Al₀.₁₈₇₅Ga₀.₈₁₂₅Sb/Zn₀.₀₆₂₅Cd₀.₉₃₇₅Se heterostructure on AlAs₀.₁₂₅Sb₀.₈₇₅(001) | ML-HSE06 + spin-orbit coupling (remark: this method failed a lab check) | band offset VBM(Al₀.₁₈₇₅Ga₀.₈₁₂₅Sb) − VBM(Zn₀.₀₆₂₅Cd₀.₉₃₇₅Se): 1.38 eV
In₀.₁₂₅Ga₀.₈₇₅As/In₀.₀₆₂₅Al₀.₉₃₇₅P₀.₆₈₇₅Sb₀.₃₁₂₅ heterostructure on In₀.₀₆₂₅Al₀.₉₃₇₅P(001) | ML-HSE06 + spin-orbit coupling (remark: this method failed a lab check) | band offset VBM(In₀.₁₂₅Ga₀.₈₇₅As) − VBM(In₀.₀₆₂₅Al₀.₉₃₇₅P₀.₆₈₇₅Sb₀.₃₁₂₅): 0.16 eV
Ge/AlAs₀.₇₅Sb₀.₂₅ heterostructure on Ge(110) | ML-HSE06 + spin-orbit coupling (remark: this method failed a lab check) | band offset VBM(Ge) − VBM(AlAs₀.₇₅Sb₀.₂₅): 0.75 eV
AlSb/In₀.₇₅Al₀.₂₅As₀.₁₂₅Sb₀.₈₇₅ heterostructure on InAs₀.₃₁₂₅Sb₀.₆₈₇₅(001) | ML-HSE06 + spin-orbit coupling (remark: this method failed a lab check) | band offset VBM(AlSb) − VBM(In₀.₇₅Al₀.₂₅As₀.₁₂₅Sb₀.₈₇₅): -0.16 eV
Zn₀.₅Mg₀.₅S₀.₅Se₀.₂₅Te₀.₂₅/GaAs₀.₈₁₂₅P₀.₁₂₅Sb₀.₀₆₂₅ heterostructure on GaAs(001) | ML-HSE06 + spin-orbit coupling (remark: this method failed a lab check) | band offset VBM(Zn₀.₅Mg₀.₅S₀.₅Se₀.₂₅Te₀.₂₅) − VBM(GaAs₀.₈₁₂₅P₀.₁₂₅Sb₀.₀₆₂₅): -0.97 eV
ZnS₀.₅₆₂₅Te₀.₄₃₇₅/In₀.₃₇₅Al₀.₅Ga₀.₁₂₅P₀.₉₃₇₅Sb₀.₀₆₂₅ heterostructure on HgSe(001) | ML-HSE06 + spin-orbit coupling (remark: this method failed a lab check) | band offset VBM(ZnS₀.₅₆₂₅Te₀.₄₃₇₅) − VBM(In₀.₃₇₅Al₀.₅Ga₀.₁₂₅P₀.₉₃₇₅Sb₀.₀₆₂₅): -0.11 eV
Hg₀.₅₆₂₅Zn₀.₄₃₇₅Te/CdS₀.₁₈₇₅Te₀.₈₁₂₅ heterostructure on CdTe(001) | ML-HSE06 + spin-orbit coupling (remark: this method failed a lab check) | band offset VBM(Hg₀.₅₆₂₅Zn₀.₄₃₇₅Te) − VBM(CdS₀.₁₈₇₅Te₀.₈₁₂₅): 0.38 eV
Si₀.₁₂₅Ge₀.₈₇₅/In₀.₅₆₂₅Al₀.₄₃₇₅P heterostructure on GaAs(110) | ML-HSE06 + spin-orbit coupling (remark: this method failed a lab check) | band offset VBM(Si₀.₁₂₅Ge₀.₈₇₅) − VBM(In₀.₅₆₂₅Al₀.₄₃₇₅P): 1.17 eV